At the ML-r2SCAN+rVV10 level, monolayer GeS on Pd(110) shows an energy per unit area to separate the interface into unrelaxed slabs of 3.46 J/m².
At the ML model of the study of a defect (r2SCAN, against HSE06's band edges) level, a H interstitial defect (H_i) in Cu2GeO3 [No. 9] (remark: further charges may be stable) shows a defect formation energy (DFE) with EF at the center of the band gap, under defect-favoring growth conditions of 1.14 eV.
At the ML-r²SCAN level, Ba7CaFe7O8Se7 [No. 14] shows a mh* of 17.1 m₀.
According to ML-r2SCAN+U, Ca2CoO6Ta [No. 2] has a mh* of 4.4 m₀.
At the ML-r²SCAN level, HfMnPt2 [No. 62] shows an electrical resistivity at 300 K of 52 μΩ·cm.
At the ML-HSE06 level, Bi2CK6O17W3 [No. 2] shows an estimated band gap of 4.49 eV.
According to ML-HSE06+SOC, Al0.5625Ga0.4375N/In0.3125Al0.6875N on ZnO(0001) (remark: this method failed a lab check) has a valence-band offset (first layer minus the second layer) of -0.18 eV.
At the ML-r2SCAN+rVV10 level, C16H16F2As2O3 [No. 2] shows a mh* of 10.1 m₀.
According to ML-r2SCAN+rVV10, the (10-10) surface of Sb2InTe [P63/mmc] has a work function of 4.35 eV.
At the ML-r2SCAN+rVV10 with HSE06 band edges level, a P63/mmc MoSe2(0001)/Pnma Ca2Si(001) junction shows a valence-band offset (film minus the substrate) of -0.95 eV.
According to ML-HSE06, Ti on Al's site in Al5Ga5As4P6 [I-42d] (remark: further charges may be stable) has a (+/0) defect level above the top of the valence band of 0.67 eV.
At the ML-r²SCAN level, Dy5Ga3 [No. 140] shows an intraband plasma frequency of 1.84 eV.
At the ML-r²SCAN level, ZrZn on AlN(0001) shows an areal energy density of the interface of 1.86 J/m².
According to ML-r2SCAN+U, Pb4BiFeTi4O15 [Cmm2] has a mh* of 0.93 m₀.
At the ML-r²SCAN level, a neutral Si vacancy (V_Si) in CuO8Rb6Si2 [No. 2] (Si-rich) shows a formation energy of 11.99 eV.
At the ML-r2SCAN+rVV10 level, AsF2K5S4 [No. 38] shows a conduction-band effective mass of 1.21 m₀.
At the ML-r2SCAN with hybrid band edges level, the amorphous Ga0.5Zr0.5O1.27N0.32/GaN interface (remark: a learned potential made the glass; this method failed a lab check) shows a conduction-band offset (insulator minus the semiconductor) of 1.02 eV.
According to an ML model of a learned potential, amorphous As61La39 oxide has a mass per unit volume of 4.78 g/cc.
According to ML-r²SCAN, Ru in dilute solid solution in Ti [No. 194] has a heat of solution with respect to the pure elemental solute of -0.23 eV.
At the ML-r2SCAN with HSE06 band edges level, O-site N (N_O) in orthorhombic perovskite O3ScY (remark: further charges may be stable) shows a (0/−) defect level above the top of the valence band of 2.11 eV.
According to ML-r2SCAN+rVV10, Ca2NiTiO5 [P21/m] has a mh* of 2.06 m₀.
According to ML-HSE06, AuErO2 [No. 166] (remark: 4f levels left out) has an estimated band gap of 3.50 eV.
At the ML-r²SCAN level, NiAs3 [Im-3] shows an orientation-averaged linear expansion coefficient α(300 K) of 10.1 ppm/K.
At the ML-HSE06 level, a (0001)-oriented surface of Mg2P2Sr [No. 164] (from the bulk band edges) shows a valence band maximum below the vacuum level of 4.13 eV.
At the ML-r²SCAN level, MgNiO6Pr2 [No. 11] shows a ΔEf of -2.73 eV atom⁻¹.
At the ML-r2SCAN+rVV10 with HSE06 band edges level, Pm-3m NiAl(111) on Fm-3m NaBr(100), coincidence cell 2 (remark: this method failed a lab check) shows an n-type Schottky barrier height of 1.80 eV.
At the ML-r2SCAN+D3 level, amorphous As0.35Sb0.18Te0.34S0.13 (remark: a learned potential made the glass) shows an estimated band gap Eg excluding band-tail states of 1.15 eV.
According to ML-r2SCAN+rVV10, amorphous Ga0.35In0.25Mg0.2Sn0.2O1.5 (remark: a learned potential made the glass) has a per-atom formation energy of -2.04 eV atom⁻¹.
According to ML-r2SCAN+rVV10, Ba2Ca2P2Se [No. 139] has an estimated band gap of 0.82 eV.
At the ML-r²SCAN level, Rh2Si on a BP(110) substrate shows an areal energy density of the interface of 1.55 J/m².
According to ML-r²SCAN, Ce and Y on each other's sites in CeY7O12 [I212121] (charge: 0) has a swap energy ΔE_swap for two nearby atoms of -0.30 eV.
According to an ML model of a learned potential, amorphous Si43La26Al17Ti14 oxide has a mass per unit volume of 3.73 g/cc.